NbRh on 6H-SiC(000-1) | ML-r²SCAN with HSE06 band edges (remark: this method failed a lab check) | electron barrier 1.0 eV
cubic ZnAl2S4 (111)/rhombohedral LaAlO3 (0001) junction | ML-r²SCAN+rVV10 with HSE06 band edges | valence offset (film less substrate) 1.9 eV
tetragonal AgAlMg2Se4 (#121), Ag diffusing interstitially, ion charge: 1, path: the easiest | ML-r²SCAN+rVV10 on a learned potential's paths | migration barrier 0.2 eV
cubic Fe2LaMn(111) slab (#225) | ML-r2SCAN meta-GGA | surface energy 0.9 J/m2